Machine-learning estimates for possibly hypothetical materials (not calculations):

When In0.1875Ga0.8125As0.5P0.5/ZnxMg1−xSe (x = 0.9375), coherently strained to (001)-oriented GaAs is calculated with ML-HSE06 with spin–orbit coupling (remark: this method failed a lab check), the CBM of Zn0.9375Mg0.0625Se relative to In0.1875Ga0.8125As0.5P0.5 is 0.03 eV.
When an antiferroelectric PbZrO3(001)/rhombohedral Sb2Te2Se(0001) heterostructure is calculated with ML-r2SCAN+rVV10 with HSE06 band edges, the VBM of PbZrO3 relative to Sb2Te2Se is -0.97 eV.